Estimates, from a fitted model

For each compound: ML-estimated ionization energy [eV]; ML-estimated highest phonon frequency [cm^-1]
BAsS4 [Ibam]: 6.65 711
Ga3Sr6B2AlN10: 3.41 1334
BiC2I5: 5.79 740
SnH5CCl3N2: 6.83 3040
Te3P2: 4.95 326
Nb6K8O19: 5.36 801
AgKCs2Br4: 6.03 148
AlTaO3.94Te0.06: 7.89 929
hexagonal hafnium(III) bromide [P63/mcm]: 5.77 242
Cu2HC3N2O3: 6.51 2890
Rb3N: 2.94 277